Values estimated by a neural network for real and hypothetical materials (not calculations)

We ran ML-r2SCAN + SOC on Ge12H11ClFeO in P2_1, No. 4 and found that its conduction spin splitting is 2.6 meV. When YAlSe3 in P21/m is calculated with ML-r2SCAN + SOC, the conduction spin splitting is 0.0 meV. When Rb2CdO2 in P2_1/c, No. 14 is calculated with ML-r2SCAN + SOC, the conduction spin splitting is 0.0 meV. We ran ML-r2SCAN + SOC on Cs2Hg2O3 in P21/c and found that its conduction spin splitting is 0.0 meV. We ran ML-r2SCAN + SOC on ScMg3As3 in R-3, No. 148 and found that its conduction spin splitting is 0.0 meV. When Rb4Ra2Na3LiP4 in R3m, No. 160 is calculated with ML-r2SCAN + SOC, the conduction spin splitting is 0.0 meV. When C10H22N2O in C2/c is calculated with ML-r2SCAN + SOC, the conduction spin splitting is 0.0 meV. We ran ML-r2SCAN + SOC on copper metastannate in P-1, No. 2 and found that its conduction spin splitting is 0.0 meV. When Co(CO)(HSbO4) in P2_1/c, No. 14 is calculated with ML-r2SCAN + SOC, the conduction spin splitting is 0.0 meV. We ran ML-r2SCAN + SOC on Ga5P3Se2Te in Fddd, No. 70 and found that its conduction spin splitting is 0.0 meV. When Bi2Se2O8 in P21/c is calculated with ML-r2SCAN + SOC, the conduction spin splitting is 0.0 meV. We ran ML-r2SCAN + SOC on Sr2AlBiSe5 in Cmc2_1, No. 36 and found that its conduction spin splitting is 20.8 meV. When ordered inverse spinel magnesium orthostannate in P4_122, No. 91 is calculated with ML-r2SCAN + SOC, the conduction spin splitting is 0.0 meV. We ran ML-r2SCAN + SOC on CdBrCl in Pnma, No. 62 and found that its conduction spin splitting is 0.0 meV. When Ba3Y2UN6 in C2/m, No. 12 is calculated with ML-r2SCAN + SOC, the conduction spin splitting is 0.0 meV. We ran ML-r2SCAN + SOC on Ra2Lu2Sc6BHO15 in P-1 and found that its conduction spin splitting is 0.0 meV.